Properties predicted by machine learning for possibly hypothetical materials (not simulated directly).

We ran ML-r²SCAN+rVV10 on Cs2LiMnS4 (Fddd) and found that its conduction-band effective mass is 3.2 mₑ.

When lutetium niobate (C2/m) is calculated with ML-r2SCAN, the conduction-band effective mass is 1.29 mₑ.